| Formula | Symmetry | Method | Permittivity at 633 nm (ε1) |
|---|---|---|---|
| tetragonal Ca2MgGa4Zn3 | P-4m2 | ML-DFT (r2SCAN) | -3.0 |
| rhombohedral RbEuSe2 | R-3m | ML-r2SCAN+rVV10 | 3.5 |
| Au2GeSi | R-3m | ML-DFT (r2SCAN) | -27.1 |
| rhombohedral Sr3Pd7F2 | R-3m | ML-DFT (r2SCAN) | -0.3 |
| cubic LaScPd4 | F-43m | ML-DFT (r2SCAN) | -1.8 |
| orthorhombic Mg3Zn | Pmmn | ML-DFT (r2SCAN) | -34.4 |
| cubic YPtCuAg | F-43m | ML-DFT (r2SCAN) | -8.2 |
| YTa2CrC4 | P2/m | ML-DFT (r2SCAN) | 5.0 |
| orthorhombic YNiCu2Zn | Imm2 | ML-DFT (r2SCAN) | -9.7 |
| orthorhombic SrLaFeCo2 | Immm | ML-DFT (r2SCAN) | 3.5 |
| orthorhombic La2GeBi | Cmcm | ML-r2SCAN+rVV10 | 8.2 |
| orthorhombic HfAl2Ge2 | Cmcm | ML-DFT (r2SCAN) | 4.8 |
| Y3Zn4Al7 | C2/m | ML-DFT (r2SCAN) | 0.8 |
| monoclinic Sr6S2F | C2/m | ML-DFT (r2SCAN) | -1.1 |
| tetragonal Zr2Pt9Sn | P4/mmm | ML-DFT (r2SCAN) | 16.4 |
| orthorhombic Y8In5Co6Pd | Immm | ML-DFT (r2SCAN) | 0.1 |
| tetragonal NbCoPdCl2 | I-4m2 | ML-DFT (r2SCAN) | 8.0 |
| LaBe3PAu3 | P41212 | ML-DFT (r2SCAN) | 2.3 |
| Sc2Cu4AgAs3 | P-4m2 | ML-DFT (r2SCAN) | 5.0 |
| rhombohedral AgCd3Se6 | R3 | ML-r2SCAN+rVV10 | 5.4 |
| Zr3S | P21/m | ML-DFT (r2SCAN) | 1.6 |
| monoclinic TiIn4As3 | C2 | ML-r2SCAN+rVV10 | 7.9 |
| tetragonal Nb10Re2NiOsRu2 | I4/mmm | ML-DFT (r2SCAN) | 1.0 |
| rhombohedral Ti2Pd3Sn2 | R3m | ML-DFT (r2SCAN) | 7.2 |